Rough figures, taken from calculations and perturbed at random

approximate HSE06 predicts that a vacancy on the O site beside Zr substituting for Hf in monoclinic HfO2 (P21/c) has a +1/0 thermodynamic level (from VBM) of 4.21 eV.